Surrogate-model predictions (not calculations)

Crystal  Symmetry  System  Method  Remark  Result
Sm₃Gd₄ScGe₈O₂₈  R3, No. 146  -  ML-DFT-r2SCAN  -  shear modulus 67 GPa
NaSmSe₂  R3̄m, No. 166  Dy replacing Na (DyNa), at the chemical potential limit most favorable to the defect  ML-r2SCAN+rVV10 with HSE06 band edges  further charges may be stable  formation energy with Fermi level in mid gap -1.61 eV
PbMg₃₉O₄₀  C2/m, No. 12  -  ML-DFT-r2SCAN  -  shear modulus 124 GPa
ZnIn2P4  I-42d  (100) surface  an ML model of the study of adsorption in HSE06 (starting from r2SCAN's structures)  -  adsorption energy of H by HSE06 -0.29 eV
Ta₂WO₈  Cm, No. 8  (221) slab  ML-DFT-r2SCAN  -  surface energy 0.88 J/m2
I4/mmm Ba2SnO4(001) on F-43m LiAlSi(100)  -  -  ML-r2SCAN+rVV10 with HSE06 band edges  -  valence offset (film less substrate) -3.64 eV
Mg5Sn2Se3I8  P-3m1  -  ML-DFT-r2SCAN  -  electronic permittivity by r2SCAN 5.85
KScO₂  R3̄m, No. 166  -  ML-DFT-r2SCAN  -  bulk modulus 110 GPa
Ta₄Cr₃IrO₁₆  P2/c, No. 13  -  ML-r2SCAN+U and HSE06  -  static permittivity 21.2
NaPaSe2  R-3m  -  ML-r2SCAN+rVV10  -  energy of formation -1.51 eV/atom
Pd₂CuSn  Pmma, No. 51  -  ML-DFT-r2SCAN  -  plasma frequency 5.98 eV
a-Se-As-Hf (28 at.% As and 28 at.% Hf, balance Se)  -  -  ML-r2SCAN with HSE06's shift  a learned potential made the glass; this method failed a lab check  estimated Tauc gap 1.86 eV